Surrogate-model predictions for materials that may not exist (not simulated directly).

With ML-r2SCAN+U shifted to the HSE06 gap, we obtain for YMnFeO5 (space group Pbam) a refractive index at 589 nm of 2.36.